Approximate values from a learned model for materials that may not exist (not first-principles results):

Within ML-r²SCAN, Mg<sub>4</sub>PdRh<sub>3</sub> (I4/mmm, tetragonal) is found to have a compression modulus of 124 GPa.

Within ML-r²SCAN+rVV10, NiS<sub>6</sub>Ta<sub>2</sub> (C2/m, monoclinic) is found to have a compression modulus of 45.1 GPa.

Within ML-GGA-PBEsol, GeLa<sub>5</sub>Mn<sub>5</sub>Pd<sub>4</sub> (Cmmm, orthorhombic) is found to have a compression modulus of 81 GPa.

Within ML-r²SCAN, NYZr<sub>2</sub> (P-3m1, trigonal) is found to have a compression modulus of 102 GPa.

Within ML-GGA-PBEsol, LaO<sub>9</sub>V<sub>3</sub> (P-1, triclinic) is found to have a compression modulus of 46.7 GPa.

Within ML-r²SCAN, La<sub>5</sub>Li<sub>2</sub> (C2/c, monoclinic) is found to have a compression modulus of 21.6 GPa.

Ge<sub>3</sub>Mg<sub>2</sub>Mn (P6<sub>3</sub>/mmc, hexagonal) was studied in ML-r²SCAN, where its compression modulus equals 65 GPa.

Within ML-r²SCAN, GeO<sub>2</sub>Y<sub>3</sub> (P1, triclinic) is found to have a compression modulus of 96 GPa.